monoclinic CaMn2(AsO4)2 [Cc] | ML-r2SCAN+U | formation energy per atom -2.1 eV/atom
trigonal Zr3CSbN [P-3m1] | ML-r2SCAN meta-GGA | formation energy per atom -1.2 eV/atom